Estimated by a model fitted to DFT

{"formula": "Im-3m Na(110) on Cc Cu2GeS3(010)", "xc": "ML-predicted r2SCAN+rVV10", "remark": "this method failed a lab check: work of separation", "W_sep [J/m²]": 1.44}